Estimated by a model fitted to DFT

wurtzite ZnO in P63mc, nearest-neighbor pair of Fe in place of one Zn atom and Cu substituting for Zn by ML-predicted HSE06 => binding energy (positive if they attract) (Cu_Zn(0) + Fe_Zn(0) → Cu_Zn–Fe_Zn(0)) 0.24 eV
monoclinic HfO2, Na on the Hf sublattice with a single Sr atom replacing Hf as its nearest neighbour by estimated HSE06 (remark: shallow levels aren't counted) => ε(-3/-5) referenced to the valence band edge 2.54 eV
CuAu-I ordered InGaAs2 in P-4m2, Ca_In-Te_As pair, an ordered alloy by surrogate HSE06 => reaction energy gain for Ca_In(-1) + Te_As(+1) → Ca_In–Te_As(0) 0.41 eV
rutile TiO2, Mo on interstitial sites, q = +6 by estimated r2SCAN => migration enthalpy 1.31 eV
2H-AlN, Te on N's site next to Ti on Al's site by estimated HSE06 (remark: shallow levels aren't counted) => energy of the 0/-1 transition above the valence band top 5.51 eV
zinc-blende GaAs, P on As's site next to Sn on Ga's site by estimated HSE06 => reaction energy gain for P_As(0) + Sn_Ga(+1) → P_As–Sn_Ga(+1) 0.01 eV
monoclinic ZrO2 in P21/c, Ca on Zr's site next to I on O's site by ML-HSE06 => fixed-charge binding energy for Ca_Zr(-2) + I_O(0) → Ca_Zr–I_O(-2) 0.83 eV
diamond-cubic Ge, nearest-neighbor pair of a Li atom at an interstitial site and Zn at a Ge site by ML-HSE06 => binding energy (positive if they attract) (Zn_Ge(-2) + Li_i(+1) → Zn_Ge–Li_i(-1)) 0.71 eV
diamond, interstitial carbon beside gold replacing a carbon atom by surrogate HSE06 => stabilization energy of the pair in Au_C(-2) + C_i(0) → Au_C–C_i(-2) 3.55 eV
θ-Al2O3, C_O-Ni_Al pair by ML-estimated HSE06 => charge-neutral pair binding energy 2.33 eV
YOF in R-3m, interstitial palladium diffusion, rhombohedral, charge +1 by ML-r2SCAN => diffusion barrier 1.51 eV
silicon, Te_Si-Co_i complex by estimated HSE06 (remark: shallow levels aren't counted) => transition level above valence band (+2/+1) 0.33 eV
α-quartz SiO2, Cu_i-H_i pair by ML-estimated HSE06 (remark: shallow levels aren't counted) => +2/0 level, VBM-referenced 3.42 eV
β-Ga2O3, Ca_Ga-Re_Ga complex by estimated HSE06 => neutral binding energy 3.36 eV
β-Si3N4, Re on Si's site next to Sb on Si's site by ML-estimated HSE06 => binding energy for all-neutral constituents 1.21 eV
sinoite (Si2N2O), B_Si-In_Si complex by ML-estimated HSE06 => binding energy of the pair in charge state -1 0.66 eV